Values estimated by a neural network for real and hypothetical materials

Compound & Case & Theory & Remark & Result \\
\hline
wurtzite-stannite HgCu$_2$SiS$_4$ & O-on-S substitution (OS) & ML-HSE06 & further charges may be stable & acceptor ionization energy (0/-) 1.66 eV \\
Cu$_3$Au(111) deposited on PtSi(111) (MnP structure) & - & ML-r2SCAN+rVV10 & this method failed a lab check & interfacial work of separation 2.63 J/m^2 \\